Estimates for ideal, clean interfaces

Formula; Method; Remark; Result
NiAl(110) on ZnF2(100) (rutile structure); surrogate r²SCAN+rVV10; this method has passed no lab check, and failed one on pairs that react; interface separation energy 0.77 J/m²
P63/mmc Sr(0001) on P4/nmm SnO(001); surrogate r²SCAN+rVV10; this method failed a lab check: work of separation; work of separation per unit area 0.68 J/m²
film of Pd4Se(100) on monoclinic Al2O3(100); surrogate r²SCAN+rVV10; this method failed a lab check: work of separation; work of separation per unit area 0.93 J/m²
film of SrRuO3(010) on NaTmS2(10-14); surrogate r²SCAN+rVV10; this method failed a lab check: work of separation; work of separation per unit area 2.05 J/m²
film of BaPd(010) on Cu2HgGeS4(110); surrogate r²SCAN+rVV10; this method failed a lab check: work of separation; work of separation per unit area 1.65 J/m²
film of HfTe3(001) on Ba2ZnAs2(010); surrogate r²SCAN+rVV10; this method failed a lab check: work of separation; work of separation per unit area 0.62 J/m²
film of LaNi2(111) on YB2(10-11); surrogate r²SCAN+rVV10; -; work of separation per unit area 2.22 J/m²
Hf(0001) deposited on V-terminated V2AlC(0001) (211 MAX structure); surrogate r²SCAN+rVV10; this method has passed no lab check, and failed one on pairs that react; interface separation energy 4.46 J/m²